Neural-network predictions for known or invented materials (not calculations).

ML-hybrid DFT (HSE06) run on monoclinic TlMoO4F [C2/m], (001) slab, from the bulk band edges finished: ionization energy = 9.80 eV
ML-DFT (r2SCAN) run on orthorhombic W12O32N [Amm2] finished: formation energy = -2.23 eV per atom
ML-hybrid DFT (HSE06) run on monoclinic Ba3P14 [P2_1/c] finished: estimated band gap Eg = 2.46 eV
ML-DFT (r2SCAN) run on amorphous Ge22Se60S18 (remark: a learned potential made the glass) finished: ε(0) = 6.99
ML-DFT (r2SCAN) run on tetragonal Mg2Ge6Te12Au [P-42m] finished: formation energy = -0.18 eV per atom
ML-r²SCAN with HSE06 band edges run on monoclinic Zn2SeO5 [C2/c], substitutional F impurity at the Se site (F_Se), in the growth that favours it most (remark: further charges may be stable) finished: formation energy (EF = Eg/2) = 5.82 eV
ML-hybrid DFT (HSE06) run on rhombohedral CsRb3MgF6 [R-3c], F interstitial (F_i) (remark: further charges may be stable) finished: (+1/0) donor level above the valence band = 0.71 eV
ML-r²SCAN+rVV10 run on monoclinic C10H8Hg2P6Al4 [C2/c] finished: mh* = 1.78 m₀
ML-DFT (r2SCAN) run on orthorhombic Ca4CeTiO8 [Cmmm] finished: modulus of rigidity = 57 GPa
ML-DFT (r2SCAN) run on orthorhombic NaTi9Cu2Br3 [Cmcm], (130) slab finished: work function φ = 3.52 eV
ML-DFT (r2SCAN) run on EuSc2Ag7 [P4/mbm] finished: bulk modulus = 78 GPa
ML-r²SCAN+rVV10 run on bilayer In2Te5 (group 15) (remark: this method failed a lab check) finished: separation energy per unit area = 0.283 J m-2
ML-r²SCAN+rVV10 run on trigonal LiRhSe2 [P-3m1] finished: bulk modulus = 63 GPa
ML-r²SCAN+rVV10 with HSE06 band edges run on Ir (111)/Nb2O5 (100) finished: n-type Schottky barrier = 0.80 eV
ML-DFT (r2SCAN) run on hexagonal PdVCAs [P6_3mc] finished: ωp = 4.17 eV
ML-DFT (r2SCAN) run on orthorhombic PdZnAl3 [Cmce], neutral missing Pd atom (v_Pd), Pd-rich finished: formation energy E_f = 2.93 eV
ML-r²SCAN+rVV10 with HSE06 band edges run on NbSi2 (0001) [P6_222]/La2SiO5 (10-1) [P2_1/c] (remark: this method failed a lab check) finished: n-type Schottky barrier = 2.21 eV
ML-DFT (r2SCAN) run on Ge4InC4N [P63/mmc], (10-13) surface finished: surface energy σ = 1.84 J m-2
ML-r²SCAN with HSE06 band edges run on LaGe on GaSb(001) (remark: this method failed a lab check) finished: n-type Schottky barrier = 0.09 eV
ML-DFT (r2SCAN) run on Si (110) with a NbAl3 overlayer finished: interfacial energy = 1.24 J m-2
ML-DFT (r2SCAN) run on orthorhombic GeSe [P2_12_12_1] finished: mh* = 0.73 m₀
ML-DFT (r2SCAN) run on Sc2Ga2NiIn3 [Imm2] finished: formation energy = -0.47 eV per atom
ML-r²SCAN+rVV10 run on SrF2 (111) [Fm-3m]/MoN (10-10) [P6_3mc] junction (remark: this method failed a lab check) finished: work of separation per unit area = 1.06 J m-2
ML-DFT (r2SCAN) run on Sr3MgAl3 [Pmmn] finished: bulk modulus = 31.2 GPa